A machine-learned model estimated all of the following values to approximate the stated functional; they are not calculations or measurements. Some random noise has been added.

Method: surrogate r2SCAN; property: energy of segregation (dopant at the optimal interface site minus dopant in the semiconductor); structure: an interface between ZrGe2 and Ge(111) containing Sb on the Ge sublattice (remark: an idealized interface); value: -1.2 eV.
Estimated association energy (energy released on pairing, with all species neutral) for a defect pair in zircon, ZrSiO4 with N on the O sublattice next to the Ag-on-Si substitution (surrogate HSE06): about 1.1 eV.
Next is Ga at a site normally held by Si at an interface site in the Hf5Ge3/Si(110) stack (remark: an idealized interface), where surrogate r2SCAN puts the segregation energy per atom (most stable interface position minus a position inside the semiconductor) at about -0.8 eV.
This section concerns one Pt atom in an interstitial position added to a vacancy with four As on neighbouring lattice sites in silicon, whose trap binding energy (last interstitial only, all species neutral, positive if trapped) in surrogate HSE06 is about 2.30 eV.
The surrogate HSE06 number for the pairing energy (isolated neutral defects minus neutral pair, positive if bound) of the nearest-neighbour pair of P occupying one Ge site and a single W interstitial in GeO2 (P42/mnm) is 1.29 eV.
The surrogate HSE06 value of the binding energy (cost of moving the two defects far apart, all species neutral) for an interstitial Mn atom with substitutional H on the Ge site as its nearest neighbour in Ge (Fd-3m) is 3.3 eV.
The work of adhesion (energy per area to part the interface into relaxed surfaces, leaving the impurity where the energy is lower) for the TiN(001)/La-ended X1 oxyorthosilicate-type La2SiO5(010) stack with 4.0e14 F atoms per square centimetre between the layers (remark: not checked against measurements), according to surrogate r2SCAN, is 1.5 J/m2.
With the surrogate r2SCAN functional, the segregation energy (final minus initial energy as the dopant leaves the semiconductor interior for the best interface site) for Al occupying one Si site at the Si(001) face beneath a layer of PdGe (remark: an idealized interface) works out to about -1.3 eV.
For a system consisting of an extra H atom between lattice sites directly beside Sn on the Si sublattice in SiGe, ordered as zinc blende (the real alloy is random), the surrogate HSE06 neutral complex binding energy is 0.26 eV.
Modelling the Ga_Ge substitutional defect where LaRh2 meets Ge(110) (remark: an idealized interface) with surrogate r2SCAN, one finds that the segregation energy (energy change on moving the dopant from inside the semiconductor to its most stable interface site) is -0.5 eV.
